These calculated values have been blurred a little, so none is exact

Q: What does approximate HSE06 give for a single C atom replacing O next to one C atom in place of a host O atom in HfZrO4 (Pc) (an ordered alloy) (remark: the host may rearrange around C_O–C_O(+8); C_O–C_O(+8) may not be converged; the host may rearrange around C_O(+4); a level of C_O–C_O may be missing)?
A: The binding energy (positive if they attract) (C_O(+4) + C_O(+4) → C_O–C_O(+8)) is -0.83 eV.

Q: What does approximate HSE06 give for the first-neighbour pair formed by B on the C sublattice and one C atom in an interstitial position in diamond?
A: The transition level below conduction band (+1/0) is 4.34 eV.